rhombohedral zinc nickel indium oxide (ZnNiIn4O8) (R3m) by ML-r²SCAN+U → energy offset ΔE to the next same-spin valence band 0.011 eV
monoclinic Fe2(OH)3Br (C2/m) by ML-r²SCAN+U and HSE06 → ε0 − ε∞ 4.15
tetragonal La-Ni-Al compound LaNi3Al (I4mm) by ML-r2SCAN meta-GGA → intensity reflection coefficient at 633 nm 62.7 %
triclinic NaBa2Si3O8(OH) (P-1), N_O center by ML-HSE06 hybrid DFT (remark: further charges may be stable) → (0/-1) CTL below the CBM 3.75 eV
β-PbF2 (110)/rhombohedral RbLaO2 (0001) stack by ML-r²SCAN+rVV10 with HSE06 band edges → conduction-band offset (PbF2 minus RbLaO2) -2.78 eV
hexagonal Hf-Mn-Cu compound Hf6MnCu2 (P-62m) by ML-r2SCAN meta-GGA → total solar absorptance of an opaque surface 39.7 %
Na3Sc4Nb3N10 (P3m1) by ML-r2SCAN meta-GGA → volume 12.2 Å^3/atom
triclinic Ba4SrAs3P (P-1) by ML-r²SCAN+rVV10 → dE_g/dP -26 meV/GPa